# Learned estimates of DFT results for materials that may not exist (not simulated directly)

Q: What does an ML model of a learned potential give for non-crystalline Ga14As37Te22S27?
A: The ρ_mass is 4.38 g/cm^3.

Task: estimate the ML-HSE06+D3 result for tetragonal Cd3BeS4 (I-42m).
Answer: estimated band gap 2.79 eV